Predictions of a model fitted to DFT for materials that may not exist (not simulated directly).

Calculations on ordered LaMg2Al0.5Ga0.5 in Cmcm with ML-DFT (r2SCAN) yield a volumetric mass density of 3.8 g cm⁻³.
With ML-DFT (r2SCAN), we obtain for Co2HfSiC in Cmcm a volumetric mass density of 10 g cm⁻³.
With ML-DFT (r2SCAN), we obtain for Ca4NiZn2Ga in R-3m a volumetric mass density of 3.7 g cm⁻³.
Calculations on Zn3Pd4Ni in P4/mmm with ML-DFT (r2SCAN) yield a volumetric mass density of 10 g cm⁻³.
With ML-DFT (r2SCAN), we obtain for Nd4Ti3HfO14 in R-3m a volumetric mass density of 6.6 g cm⁻³.
Calculations on Sc6Gd3EuPS7 in I222 with ML-r²SCAN+rVV10 yield a volumetric mass density of 5.2 g cm⁻³.
With ML-DFT (r2SCAN), we obtain for Ga3In3TlSc3 in C2/m a volumetric mass density of 7.0 g cm⁻³.
With ML-r²SCAN+U, we obtain for Ga2Cr3S12 in P-1 a volumetric mass density of 3.1 g cm⁻³.
With ML-hybrid DFT (HSE06), we obtain for WTi7Cs24O28 in P1 a volumetric mass density of 4.6 g cm⁻³.
With ML-r²SCAN+U, we obtain for Cr2Cu2TeRu2O14 in P4/nmm a volumetric mass density of 5.5 g cm⁻³.
Calculations on Fe2LaO4I in P4/mmm with ML-DFT (r2SCAN) yield a volumetric mass density of 5.7 g cm⁻³.
With ML-r²SCAN+rVV10, we obtain for Cd4Zn3La2Te10 in P-6 a volumetric mass density of 5.9 g cm⁻³.
With ML-r²SCAN+rVV10, we obtain for Zr2NbSe6 in C2/m a volumetric mass density of 5.5 g cm⁻³.
Calculations on AgTiBa5As5S3 in C222 with ML-r²SCAN+rVV10 yield a volumetric mass density of 5.1 g cm⁻³.
With ML-DFT (r2SCAN), we obtain for FeGa2ScO6 in R3 a volumetric mass density of 5.4 g cm⁻³.
Calculations on Pd4Mg3As4 in I-43m with ML-DFT (r2SCAN) yield a volumetric mass density of 6.5 g cm⁻³.